Throughout this document, values are a machine-learned model's estimates of what the named functional would produce, not calculations or measurements. Some random noise has been added.

Result for Tl (0001) on anti-rutile-type Ti2N (110) with phosphorus at a dose of 5.7e14 cm^-2 where the two meet (remark: this method has passed no lab check, and failed one on pairs that react), surrogate r2SCAN+rVV10 level, work of separation after relaxation: 1.3 J/m².
The total binding energy that surrogate HSE06 assigns to a vacancy decorated with one Be and two Ge on adjacent substitutional sites in Si-I (remark: all defects neutral) is about 2.43 eV.
Note that the surrogate r²SCAN work of adhesion (energy per area to part the interface into relaxed surfaces, leaving the impurity where the energy is lower) for Pd (001) deposited over oxygen at a dose of 2.8e14 cm^-2 on In2O3 (110) (bixbyite type) (remark: not checked against measurements) is about 0.95 J/m².
The surrogate HSE06 result for the pair binding energy (positive if bound) for neutral defects of a defect pair of a vanadium substitutional on Ti and interstitial Li in rutile TiO₂ is 0.84 eV.
The surrogate r2SCAN+rVV10 data give the work of adhesion (energy per area to part the interface into relaxed surfaces, leaving the impurity where the energy is lower) for the Al (001)/Mg-terminated cubic perovskite-type KMgF3 (001) interface after the addition of manganese at 6.4 atoms per nm² (remark: this method failed a lab check: a work of adhesion's change between two substrates) as 0.8 J/m².
[surrogate HSE06] The association energy for neutral pair from neutral constituents (positive means attraction) for Be on Ge's site next to interstitial Pt in zinc-blende SiGe (F-43m, an ordered alloy) is 1.9 eV.
Applied to the Li(Si)-Nb(i) complex in Si-I, surrogate HSE06 gives the pairing energy for neutral pair from neutral constituents (positive = bound) as about 3.2 eV.
With the surrogate r²SCAN functional, the work of separation (relaxed, with the impurity staying on whichever surface gives the lower energy) for a film of Cu (111) on ZrO2 (-111) (baddeleyite type) with sulfur at a coverage of 1.00 ML at the interface (remark: not checked against measurements) works out to 0.0 J/m².
What does surrogate HSE06 give for the binding energy of the complex for neutral pair from neutral constituents (positive means attraction) of the Na-Mo pair (Na(B)–Mo(i)) in cubic BAs? 3.5 eV.
